A fitted model's guesses for materials that may not exist (not calculations)

## Cs1 H3 N2 O1 Ti1 (No. 19)
ML-r²SCAN+rVV10 shifted to the HSE06 gap results
refractive index at 589 nm: 1.91